A fitted model's guesses for real and hypothetical materials

Li3NbO4 (lithium niobium oxide) [C2/c], Li diffusion via vacancies, ion charge: 1, path: the easiest by ML-r2SCAN on a learned potential's paths => Em 0.53 eV